Machine-learning estimates for real and hypothetical materials.

formula	space group	method	estimated energy band gap [eV]
rhombohedral niobium(V) oxide	R3m	ML-GW (G0W0 from r²SCAN)	4.36